Surrogate-model predictions

alpha-Al<sub>2</sub>O<sub>3</sub> in R-3c, Be interstitial next to the vanadium interstitial / ML-predicted HSE06 (remark: shallow levels aren't counted) / donor level (+/0) above E<sub>v</sub> 6.49 eV
4H-SiC, Bi at the Si position next to N at the C position / surrogate HSE06 / complex binding energy (energy cost of separating the pair) for Bi<sub>Si</sub><sup>•</sup> + N<sub>C</sub><sup>•</sup> ⇌ (Bi<sub>Si</sub>-N<sub>C</sub>)<sup>••</sup> -0.47 eV
SiO2 in P3221, Br migration by the interstitial mechanism, α-quartz, charge +1 / ML-predicted HSE06 / migration barrier 0.56 eV
2H-WSe2 in P63/mmc, P on Se's site next to Sr on W's site / estimated HSE06 / complex binding energy (energy cost of separating the pair) for P<sub>Se</sub><sup>×</sup> + Sr<sub>W</sub><sup>×</sup> ⇌ (P<sub>Se</sub>-Sr<sub>W</sub>)<sup>×</sup> 0.87 eV
wurtzite AlN in P6<sub>3</sub>mc, N vacancy next to the Li interstitial / ML-HSE06 / complex binding energy (energy cost of separating the pair) for V<sub>N</sub><sup>×</sup> + Li<sub>i</sub><sup>•</sup> ⇌ (V<sub>N</sub>-Li<sub>i</sub>)<sup>•</sup> 0.89 eV
monoclinic HfO<sub>2</sub>, Na at the Hf position next to Si at the Hf position / ML-predicted HSE06 / complex binding energy (energy cost of separating the pair) for Na<sub>Hf</sub>′ + Si<sub>Hf</sub><sup>×</sup> ⇌ (Na<sub>Hf</sub>-Si<sub>Hf</sub>)′ 1.46 eV
anatase TiO<sub>2</sub>, Ge at the Ti position next to Mg at the Ti position / surrogate HSE06 / complex binding energy (energy cost of separating the pair) for Ge<sub>Ti</sub><sup>×</sup> + Mg<sub>Ti</sub><sup>•</sup> ⇌ (Ge<sub>Ti</sub>-Mg<sub>Ti</sub>)<sup>•</sup> 0.3 eV
monoclinic ZrO<sub>2</sub> in P2<sub>1</sub>/c, As at the O position next to Ga at the Zr position / ML-HSE06 / complex binding energy (energy cost of separating the pair) for As<sub>O</sub><sup>•••••••</sup> + Ga<sub>Zr</sub><sup>×</sup> ⇌ (As<sub>O</sub>-Ga<sub>Zr</sub>)<sup>•••••••</sup> 2.19 eV
diamond cubic Si in Fd-3m, substitutional Ag next to substitutional Zn / ML-estimated HSE06 / complex binding energy (energy cost of separating the pair) for Ag<sub>Si</sub><sup>•</sup> + Zn<sub>Si</sub><sup>×</sup> ⇌ (Ag<sub>Si</sub>-Zn<sub>Si</sub>)<sup>•</sup> 1.73 eV
zinc-blende ZnS in F-43m, Te at the S position next to the O interstitial / surrogate HSE06 / complex binding energy (energy cost of separating the pair) for E<sub>F</sub> at the VBM 0.48 eV
monoclinic Ga<sub>2</sub>O<sub>3</sub>, Be at the Ga position next to the F interstitial / ML-estimated HSE06 (remark: shallow levels aren't counted) / double acceptor level (-/2-) above E<sub>v</sub> 2.2 eV
InGaZnO<sub>4</sub> (indium gallium zinc oxide) in P2/m, Ba at the Ga position next to Be at the Ga position, ordered mixed crystal / ML-predicted HSE06 / complex binding energy (energy cost of separating the pair) for Ba<sub>Ga</sub>′ + Be<sub>Ga</sub>′ ⇌ (Ba<sub>Ga</sub>-Be<sub>Ga</sub>)′′ 0.14 eV
rhombohedral TaLiO<sub>3</sub>, diffusion of the N<sub>O</sub>-V<sub>O</sub> complex, charge state -1 / ML-HSE06 / migration barrier 3.9 eV
zinc-blende ZnSe in F-43m, Cl on Se's site next to Ti on Zn's site / ML-predicted HSE06 / complex binding energy (energy cost of separating the pair) for neutral defects 0.38 eV
alpha-SnO in P4/nmm, Cl at the O position next to the vanadium interstitial / ML-predicted HSE06 (remark: shallow levels aren't counted) / triple donor level (3+/2+) below E<sub>c</sub> 0.39 eV
bixbyite Sc<sub>2</sub>O<sub>3</sub>, diffusion of the Cd<sub>Sc</sub>-V<sub>Sc</sub> complex, charge state -4 / surrogate HSE06 / migration barrier 2.39 eV
wurtzite GaN in P63mc, interstitial Li next to interstitial N / ML-predicted HSE06 / complex binding energy (energy cost of separating the pair) for Li<sub>i</sub><sup>•</sup> + N<sub>i</sub><sup>•</sup> ⇌ (Li<sub>i</sub>-N<sub>i</sub>)<sup>••</sup> -0.36 eV
Ge-I, substitutional Pd next to the Li interstitial / ML-predicted HSE06 / complex binding energy (energy cost of separating the pair) for E<sub>F</sub> at the CBM 0.77 eV
argutite (GeO<sub>2</sub>), N at the O position next to the F interstitial / ML-estimated HSE06 / complex binding energy (energy cost of separating the pair) for neutral defects 0.62 eV
cubic InP in F-43m, Ba at the In position next to a P antisite on the In site / surrogate HSE06 (remark: shallow levels aren't counted) / acceptor level (0/-) above E<sub>v</sub> 1.3 eV
hexagonal La<sub>2</sub>O<sub>3</sub>, P at the O position next to W at the La position / ML-predicted HSE06 (remark: shallow levels aren't counted) / transition level (6+/4+) above E<sub>v</sub> 1.87 eV
ZnTe in F-43m, Ge migration by the vacancy mechanism, zinc-blende, on Zn's site, paired with a vacancy of Zn, charge -2 / estimated HSE06 / migration barrier 1.55 eV
zinc-blende Si<sub>0.5</sub>Ge<sub>0.5</sub>, B at the Si position next to Pd at the Si position, ordered mixed crystal / ML-predicted HSE06 / complex binding energy (energy cost of separating the pair) for neutral defects 0.44 eV
bromellite (BeO), F at the O position next to Mo at the Be position / ML-estimated HSE06 / complex binding energy (energy cost of separating the pair) for F<sub>O</sub>′ + Mo<sub>Be</sub><sup>×</sup> ⇌ (F<sub>O</sub>-Mo<sub>Be</sub>)′ 3.34 eV
bixbyite Y<sub>2</sub>O<sub>3</sub>, Nb<sub>i</sub> diffusion, charge state +5 / estimated HSE06 / migration barrier 2.04 eV
ordered Hf<sub>0.5</sub>Zr<sub>0.5</sub>O<sub>2</sub> in Pc, La at the Zr position next to Lu at the Hf position, ordered mixed crystal / surrogate HSE06 / complex binding energy (energy cost of separating the pair) for La<sub>Zr</sub><sup>×</sup> + Lu<sub>Hf</sub><sup>×</sup> ⇌ (La<sub>Zr</sub>-Lu<sub>Hf</sub>)<sup>×</sup> 0.78 eV
wurtzite ZnO, Ga at the O position next to the Ni interstitial / ML-HSE06 / complex binding energy (energy cost of separating the pair) for Ga<sub>O</sub><sup>•</sup> + Ni<sub>i</sub><sup>×</sup> ⇌ (Ga<sub>O</sub>-Ni<sub>i</sub>)<sup>•</sup> 1.45 eV